Surrogate-model predictions

{"formula": "baddeleyite-type hafnium(IV) oxide", "case": "(Liᵢ + Cuᵢ) complex", "xc": "estimated HSE06 hybrid DFT", "binding energy for (Cuᵢ-Liᵢ)⁺² from Cuᵢ⁺¹ + Liᵢ⁺¹ (positive = bound) [eV]": 0.01}